At the ML-r²SCAN level, C14H15NOS (Pc, no. 7) shows an electronic permittivity by r2SCAN of 2.93.